At the ML-r2SCANh level, GeV3O9 (space group P42_12) shows a static dielectric constant of 8.
According to ML-r2SCAN and r2SCAN+rVV10, ScPSe3S (space group P-1) has a static dielectric constant of 10.
According to ML-HSE06, CeGe2O6 (space group C2/m) has a static dielectric constant of 18.
At the ML-r2SCAN+rVV10 and HSE06 level, (C6H8N4)I2 (space group C2/m) shows a static dielectric constant of 4.7.
According to ML-r2SCAN, DyBi2F9 (space group P-3m1) has a static dielectric constant of 19.
According to ML-r2SCAN and HSE06, CoSc6AlO12 (space group R-3) has a static dielectric constant of 13.
At the ML-r2SCAN level, MgB2Se2S2 (space group C2) shows a static dielectric constant of 8.
According to ML-r2SCAN+U and HSE06, Ag3Ga3V6Hf2O25 (space group C2/c) has a static dielectric constant of 13.
According to ML-r2SCAN, ZnMgTm4EuBaO10 (space group Pnma) has a static dielectric constant of 19.
At the ML-r2SCAN level, ZrTeO4 (space group P21/c) shows a static dielectric constant of 28.
At the ML-r2SCAN+U, with HSE06's ε∞ level, Ta2V4F9 (space group P321) shows a static dielectric constant of 7.
According to ML-r2SCAN and r2SCAN+rVV10, Ga3As2Se6S2 (space group P-1) has a static dielectric constant of 11.
At the ML-r2SCAN and r2SCAN+rVV10 level, Ba6AsP3 (space group P1) shows a static dielectric constant of 18.
At the ML-r2SCAN and r2SCAN+rVV10 level, CaBaSe2 (space group R-3m) shows a static dielectric constant of 12.
At the ML-r2SCAN level, Na2Si2Se5 (space group P2_1/c) shows a static dielectric constant of 9.
According to ML-r2SCAN, Rb2ScInF6 (space group Fm-3m) has a static dielectric constant of 19.